Estimated by a model fitted to DFT

At the surrogate r2SCAN+rVV10 level, ZrSi2(021) deposited on Co2MnSi(110) shows a work per unit area to separate the interface into two free surfaces of 3.25 J/m². According to surrogate r2SCAN+rVV10, Cmcm YSi(001) on Fm-3m Co2MnAl(110) has a work per unit area to separate the interface into two free surfaces of 2.67 J/m². According to surrogate r2SCAN+rVV10, the Au(001)–X2 oxyorthosilicate-structured Y2SiO5(001) interface (remark: this method failed a lab check: a work of adhesion's change between two substrates) has a reversible work per unit area to separate the interface into two free surfaces of 0.9 J/m². At the surrogate r2SCAN+rVV10 level, AlGaN2(100) [wurtzite (11-20)] deposited on Y2MoO6(010) shows a work per unit area to separate the interface into two free surfaces of 2.74 J/m². According to surrogate r2SCAN+rVV10, Ru(10-10) deposited on CrB(111) has a work per unit area to separate the interface into two free surfaces of 5.03 J/m². At the surrogate r2SCAN+rVV10 level, HfW2(111) deposited on PrBr3(11-20) (remark: this method failed a lab check: work of separation) shows a work per unit area to separate the interface into two free surfaces of 1.06 J/m². According to surrogate r2SCAN+rVV10, Pm-3m MgAu(111) on Pm-3m Cu3Au(111) has a work per unit area to separate the interface into two free surfaces of 2.33 J/m². According to surrogate r2SCAN+rVV10, Ta2Ni(110) deposited on AuZn(100) has a work per unit area to separate the interface into two free surfaces of 3.89 J/m². According to surrogate r2SCAN+rVV10, R-3m Bi2Te2S(0001) on P-3m1 MgBr2(0001) has a work per unit area to separate the interface into two free surfaces of 0.18 J/m². According to surrogate r2SCAN+rVV10, P2/c InNbO4(010) on Pm-3m CsPbF3(110) has a work per unit area to separate the interface into two free surfaces of 0.82 J/m². At the surrogate r2SCAN+rVV10 level, RuAl(100) deposited on Ta4N5(100) shows a work per unit area to separate the interface into two free surfaces of 4.69 J/m². At the surrogate r2SCAN+rVV10 level, Pm-3m ScRh3(100) on P-62m SrP(10-10) (remark: this method failed a lab check: work of separation) shows a work per unit area to separate the interface into two free surfaces of 3.06 J/m². At the surrogate r2SCAN+rVV10 level, BiTi8O7(010) deposited on LaBr3(10-10) (remark: this method failed a lab check: work of separation) shows a work per unit area to separate the interface into two free surfaces of 0.57 J/m². According to surrogate r2SCAN+rVV10, TaN(10-10) (P-6m2) deposited on In(001) has a work per unit area to separate the interface into two free surfaces of 1.15 J/m². At the surrogate r2SCAN+rVV10 level, ScNiSb(100) deposited on As2O5(100) shows a work per unit area to separate the interface into two free surfaces of 2.6 J/m². According to surrogate r2SCAN+rVV10, TiSe(10-10) deposited on TiAlN2(110) [rock salt (100)] has a work per unit area to separate the interface into two free surfaces of 0.67 J/m².